Surrogate-model predictions for materials that may not exist (not calculations)

Calculations on Sr₂ScAlSe₅ (Cmc2₁, No. 36) with ML-r²SCAN + SOC yield a valence spin splitting of 0.00 meV.
With ML-DFT-r2SCAN, we obtain for ordered Mg₂Sn₀.₅Si₀.₅ (R3̄m, No. 166) a hole mass (along c) of 0.68 m_e.